# Surrogate-model predictions for materials that may not exist (not first-principles results)

ML-r²SCAN run on Ba₃Nb₆Ga₁₁Au [I4̄m2, no. 119] finished: unscreened plasma frequency = 1.94 eV
ML-r2SCAN+U run on Co₄Nb₂O₉ [Pmma, no. 51], Nb/Co site exchange, charge: 0 finished: total energy change on exchanging the positions of two nearby atoms = 1.60 eV